Estimated by a model fitted to DFT

Q: What does estimated r2SCAN+rVV10 give for ScPt(110) deposited on LaPt₂(110)?
A: The work of separation is 2.64 J/m².

Task: estimate the estimated r2SCAN+rVV10 result for WSi₂(001) deposited on Rb₂Se(110) (remark: this method failed a lab check: work of separation).
Answer: work of separation 0.74 J/m²

Task: estimate the estimated r2SCAN+rVV10 result for tetragonal YSi₂(103) deposited on Y₂C(0001).
Answer: work of separation 2.2 J/m²

Q: What does estimated r2SCAN+rVV10 give for CrB(021) deposited on MnPt(101)?
A: The work of separation is 4.77 J/m².

Q: What does estimated r2SCAN+rVV10 give for FeGa₃(111) deposited on Bi₂Te₃(0001)?
A: The work of separation is 0.79 J/m².

Task: estimate the estimated r2SCAN+rVV10 result for Ti₃B₄(001) deposited on SrGa₂Te₄(010) (remark: this method failed a lab check: work of separation).
Answer: work of separation 1.09 J/m²

Task: estimate the estimated r2SCAN+rVV10 result for I4/mmm TiGa3(001) on Pnma CuSbS2(001) (remark: this method failed a lab check: work of separation).
Answer: work of separation 1.55 J/m²

Q: What does estimated r2SCAN+rVV10 give for HfTe₃(001) deposited on Ta(100)?
A: The work of separation is 2.59 J/m².

Task: estimate the estimated r2SCAN+rVV10 result for ScSi(111) deposited on Pd₇Se₂(10-1).
Answer: work of separation 3.27 J/m²

Task: estimate the estimated r2SCAN+rVV10 result for RuO₂(100) deposited on NbO(100).
Answer: work of separation 4.65 J/m²

Task: estimate the estimated r2SCAN+rVV10 result for Pt(100) deposited on NiPS₃(001) (remark: this method failed a lab check: work of separation).
Answer: work of separation 1.21 J/m²

Task: estimate the estimated r2SCAN+rVV10 result for InSe(0001) [P6₃/mmc] deposited on Na₂Se(111).
Answer: work of separation 0.21 J/m²

Task: estimate the estimated r2SCAN+rVV10 result for the Ru-terminated RuSi(111) (caesium chloride structure)/Cr(110) interface (remark: this method has passed no lab check, and failed one on pairs that react).
Answer: work of separation 4.03 J/m²

Q: What does estimated r2SCAN+rVV10 give for AuZn(110) deposited on Sc₃InN(110)?
A: The work of separation is 2.54 J/m².

Q: What does estimated r2SCAN+rVV10 give for Cu(100) deposited on Mo(100)?
A: The work of separation is 3.75 J/m².

Q: What does estimated r2SCAN+rVV10 give for Nb₃Au(110) deposited on SrO₂(001) (remark: this method failed a lab check: work of separation)?
A: The work of separation is 6.7 J/m².

Q: What does estimated r2SCAN+rVV10 give for NiGe(001) deposited on TiSi₂(001) [Cmcm]?
A: The work of separation is 2.2 J/m².

Task: estimate the estimated r2SCAN+rVV10 result for P-3m1 Pr2O3(0001) on R-3 MgTiO3(0001).
Answer: work of separation 1.23 J/m²

Task: estimate the estimated r2SCAN+rVV10 result for NbRh₃(100) deposited on CoS₂(100).
Answer: work of separation 3.37 J/m²

Q: What does estimated r2SCAN+rVV10 give for P63/mmc Zr3Al3C5(0001) on Pm-3m TbHg(111)?
A: The work of separation is 2.28 J/m².

Task: estimate the estimated r2SCAN+rVV10 result for Au(001) on LiF(001) (rock salt structure) (remark: this method failed a lab check: a work of adhesion's change between two substrates).
Answer: work of separation 0.46 J/m²

Task: estimate the estimated r2SCAN+rVV10 result for the PtSi(011) (MnP structure)/Pt(111) interface (remark: this method has passed no lab check, and failed one on pairs that react).
Answer: work of separation 3.56 J/m²

Q: What does estimated r2SCAN+rVV10 give for NiB(010) deposited on CuS₂(100)?
A: The work of separation is 1.17 J/m².

Task: estimate the estimated r2SCAN+rVV10 result for Mo₃Ge(100) deposited on Mo₃Si(100).
Answer: work of separation 5.14 J/m²